Estimates from a network trained on simulations:

ML-r2SCAN+rVV10 with HSE06 band edges gives Fm-3m TiN(100) on P42/mnm Bi2MgO6(100) (remark: this method failed a lab check) an electron barrier height of -0.87 eV.
ML-r2SCAN+rVV10 with HSE06 band edges gives the cubic Rh(111)/orthorhombic ScAlN₂(010) [wurtzite (10-10)] contact (remark: this method failed a lab check) an electron barrier height of 2.47 eV.
ML-r2SCAN+rVV10 with HSE06 band edges gives the cubic TaN(100)/HgSe(100) (Fm3̄m) contact (remark: this method failed a lab check) an electron barrier height of -0.31 eV.
ML-r2SCAN+rVV10 with HSE06 band edges gives Fm-3m Al(100) on Pnma LaAsTe(101) (remark: this method failed a lab check) an electron barrier height of 0.13 eV.
ML-r2SCAN+rVV10 with HSE06 band edges predicts that the cubic ZrRh₃(100)/orthorhombic AlGaN₂(010) [wurtzite (10-10)] contact, coincidence cell 3 (remark: this method failed a lab check) has an electron barrier height of 2.20 eV.
ML-r2SCAN+rVV10 with HSE06 band edges predicts that the hexagonal NiSb(0001)/hexagonal WS₂(0001) contact (remark: this method failed a lab check) has an electron barrier height of 0.61 eV.
ML-r2SCAN+rVV10 with HSE06 band edges gives the tetragonal NbAs(101)/cubic BaSe(100) contact (remark: this method failed a lab check) an electron barrier height of 0.58 eV.
ML-r2SCAN+rVV10 with HSE06 band edges gives Pm-3m LaZn(100) on Fm-3m CaO(100), fit 2 (remark: this method failed a lab check) an electron barrier height of 1.85 eV.
ML-r2SCAN+rVV10 with HSE06 band edges gives the hexagonal Pd₂Ge(101̄0)/tetragonal AlInP₂(100) [zincblende (110)] contact (remark: this method failed a lab check) an electron barrier height of 1.17 eV.
ML-r2SCAN+rVV10 with HSE06 band edges predicts that the tetragonal TiAl(001)/cubic MgTe₂(110) contact (remark: this method failed a lab check) has an electron barrier height of 0.59 eV.
ML-r2SCAN+rVV10 with HSE06 band edges gives the tetragonal TaRu(110)/cubic BAs(111)B contact (remark: this method failed a lab check) an electron barrier height of 1.27 eV.
ML-r2SCAN+rVV10 with HSE06 band edges predicts that the cubic RuAl(100)/tetragonal InGaSb₂(001) [zincblende (100)] contact (remark: this method failed a lab check) has an electron barrier height of -0.01 eV.
ML-r2SCAN+rVV10 with HSE06 band edges predicts that C2/m Nb2Se(100) on I-42d CuAlSe2(103) (remark: this method failed a lab check) has an electron barrier height of 1.16 eV.
ML-r2SCAN+rVV10 with HSE06 band edges predicts that the cubic TmIn₃(110)/cubic K₂S(111) contact (remark: this method failed a lab check; 4f levels left out) has an electron barrier height of 0.25 eV.
ML-r2SCAN+rVV10 with HSE06 band edges predicts that the hexagonal NiAs(101̄0)/hexagonal BN(0001) contact (remark: this method failed a lab check) has an electron barrier height of 3.56 eV.
ML-r2SCAN+rVV10 with HSE06 band edges predicts that the cubic Au(110)/cubic SrO(100) contact (remark: this method failed a lab check) has an electron barrier height of 2.66 eV.
ML-r2SCAN+rVV10 with HSE06 band edges gives the hexagonal MoP(101̄0)/orthorhombic MgB₄(101) contact (remark: this method failed a lab check) an electron barrier height of 0.76 eV.
ML-r2SCAN+rVV10 with HSE06 band edges predicts that the cubic NiAl(110)/monoclinic ScAl₃N₄(010) [wurtzite (11-20)] contact (remark: this method failed a lab check) has an electron barrier height of 2.41 eV.
ML-r2SCAN+rVV10 with HSE06 band edges predicts that the orthorhombic PtSi(011)/cubic PbTiO₃(100) contact (remark: this method failed a lab check) has an electron barrier height of 0.19 eV.
ML-r2SCAN+rVV10 with HSE06 band edges predicts that Fm-3m Ag(110) on R-3c TeO3(10-11) (remark: this method failed a lab check) has an electron barrier height of -0.02 eV.
ML-r2SCAN+rVV10 with HSE06 band edges predicts that the tetragonal FeNi(001)/tetragonal Ca₄Sb₂O(001) contact (remark: this method failed a lab check) has an electron barrier height of 0.10 eV.
ML-r2SCAN+rVV10 with HSE06 band edges predicts that P-6m2 WN(10-10) on I4/mmm Ba2PbO4(001) (remark: this method failed a lab check) has an electron barrier height of -0.29 eV.
ML-r2SCAN+rVV10 with HSE06 band edges predicts that the orthorhombic CrB(010)/tetragonal ZnSnP₂(100) contact (remark: this method failed a lab check) has an electron barrier height of 1.07 eV.
ML-r2SCAN+rVV10 with HSE06 band edges predicts that P-3m1 Sc2C(0001) on Pca21 ZrO2(110) (remark: this method failed a lab check) has an electron barrier height of 0.71 eV.
ML-r2SCAN+rVV10 with HSE06 band edges gives the tetragonal Sn(110)/rhombohedral AlF₃(0001) contact, coincidence cell 2 (remark: this method failed a lab check) an electron barrier height of 3.11 eV.
ML-r2SCAN+rVV10 with HSE06 band edges predicts that P6/mmm HfB2(0001) on R-3m HoCuO2(01-12) (remark: this method failed a lab check; 4f levels left out) has an electron barrier height of 1.43 eV.
ML-r2SCAN+rVV10 with HSE06 band edges predicts that the hexagonal AuSn(0001)/monoclinic Lu₂Si₂O₇(110) contact (remark: this method failed a lab check) has an electron barrier height of 2.47 eV.
ML-r2SCAN+rVV10 with HSE06 band edges gives the hexagonal SrAg₅(0001)/cubic C(100) contact (remark: this method failed a lab check) an electron barrier height of 4.18 eV.
ML-r2SCAN+rVV10 with HSE06 band edges predicts that the W(110) (Im3̄m)/monoclinic Ta₂O₅(110) contact (remark: this method failed a lab check) has an electron barrier height of 0.90 eV.
ML-r2SCAN+rVV10 with HSE06 band edges gives I4/mmm WSi2(110) on I-42d ZnGeAs2(110) (remark: this method failed a lab check) an electron barrier height of 0.56 eV.
ML-r2SCAN+rVV10 with HSE06 band edges predicts that the tetragonal CuAl₂(110)/rhombohedral MgPSe₃(0001) contact (remark: this method failed a lab check) has an electron barrier height of 1.26 eV.
ML-r2SCAN+rVV10 with HSE06 band edges predicts that the tetragonal Hf₃Si₂(110)/orthorhombic Si₂N₂O(100) contact (remark: this method failed a lab check) has an electron barrier height of 3.42 eV.